Properties predicted by machine learning for real and hypothetical materials (not simulated directly).

ML-r2SCAN+rVV10 run on Sr3TiSi2I2O8 (Ibam) finished: estimated band gap volume deformation potential = -1.28 eV
ML-r2SCAN+rVV10 run on Ba5MgSe6 (C2/m) finished: Debye temperature ΘD based on the mean phonon frequency ⟨ω⟩ = 196 K
ML-r2SCAN+rVV10 run on Cs2Sc2US6 (C2/m) finished: cell volume per atom = 28.6 Å³/atom
ML-DFT (r2SCAN) run on RhInGe (I4/mmm) finished: ε2 at 1.5 eV excluding the intraband (Drude) term = 16.6